Predictions of a model fitted to DFT for possibly hypothetical materials (not simulated directly)

Calculations on a Ti5Te4(110)/Bi2Se3(0001) Schottky contact with ML-r2SCAN+rVV10 with HSE06 band edges (remark: this method failed a lab check) yield an electron barrier of -0.93 eV.

With ML-r2SCAN+rVV10 with HSE06 band edges, we obtain for an AuSn4(010)/CaSe(100) Schottky contact (remark: this method failed a lab check) an electron barrier of 1.32 eV.

With ML-r2SCAN+rVV10 with HSE06 band edges, we obtain for P4/mmm MnIr(112) on I4/mmm SnF4(001) (remark: this method failed a lab check) an electron barrier of 0.15 eV.

With ML-r2SCAN+rVV10 with HSE06 band edges, we obtain for a Pt(110)/ZrSiO4(100) Schottky contact (remark: this method failed a lab check) an electron barrier of 2.74 eV.

Calculations on a Fe(110)/cubic HfO2(110) Schottky contact with ML-r2SCAN+rVV10 with HSE06 band edges (remark: this method failed a lab check) yield an electron barrier of 1.58 eV.

With ML-r2SCAN+rVV10 with HSE06 band edges, we obtain for a ScAl3(111)/InTaO4(110) Schottky contact (remark: this method failed a lab check) an electron barrier of 1.19 eV.

With ML-r2SCAN+rVV10 with HSE06 band edges, we obtain for a BaAg5(11-21)/GeSb2Te4(0001) Schottky contact (remark: this method failed a lab check) an electron barrier of -0.13 eV.

With ML-r2SCAN+rVV10 with HSE06 band edges, we obtain for a hexagonal NbN(10-10)/Hf2N2S(0001) Schottky contact, lattice match 2 (remark: this method failed a lab check) an electron barrier of 0.83 eV.

With ML-r2SCAN+rVV10 with HSE06 band edges, we obtain for a ZrTe3(10-1)/Ag2SO4(011) Schottky contact (remark: this method failed a lab check) an electron barrier of 1.64 eV.

Calculations on a Bi(01-12)/Pb2ZrTiO6(110) [perovskite (100)] Schottky contact with ML-r2SCAN+rVV10 with HSE06 band edges (remark: this method failed a lab check) yield an electron barrier of 1.52 eV.

With ML-r2SCAN+rVV10 with HSE06 band edges, we obtain for a Nb4O5(201)/SrO(100) Schottky contact (remark: this method failed a lab check) an electron barrier of 1.32 eV.

Calculations on a Ni2Ge(001)/SrSe(100) Schottky contact with ML-r2SCAN+rVV10 with HSE06 band edges (remark: this method failed a lab check) yield an electron barrier of 1.07 eV.

With ML-r2SCAN+rVV10 with HSE06 band edges, we obtain for a Ti2O3(0001)/Ba2Bi2O5(100) Schottky contact (remark: this method failed a lab check) an electron barrier of 0.23 eV.

Calculations on a Fe(100)/SrO(100) Schottky contact with ML-r2SCAN+rVV10 with HSE06 band edges (remark: this method failed a lab check) yield an electron barrier of 1.14 eV.

Calculations on a TiAlN2(001) [rock salt (100)]/Sr2Ge(001) Schottky contact with ML-r2SCAN+rVV10 with HSE06 band edges (remark: this method failed a lab check) yield an electron barrier of 0.33 eV.

With ML-r2SCAN+rVV10 with HSE06 band edges, we obtain for a PrMg2(110)/TiPtGe(110) Schottky contact (remark: this method failed a lab check; 4f levels left out) an electron barrier of 0.88 eV.